Estimates for ideal, clean interfaces

| Compound | Functional | Work of separation [J/m²] |
|---|---|---|
| hexagonal Y<sub>5</sub>Ge<sub>3</sub>(10-10) covered by tetragonal TiAl(001) | surrogate r2SCAN+rVV10 | 3.3 |